Output of a DFT surrogate (not first-principles results):

| compound | symmetry | functional | bulk modulus B0 [GPa] |
|---|---|---|---|
| FeMn9Mg10Ge10O40 | R-3m, rhombohedral | ML-r2SCAN+U | 174 |
| Zr3Ga4Si2 | C2/m | ML-r2SCAN | 122 |
| Ba5In2Ga2Si5Rh10 | C2/m, monoclinic | ML-r2SCAN | 70 |
| Rh3Pt4CuAl2Ca2 | Pmm2, orthorhombic | ML-r2SCAN | 156 |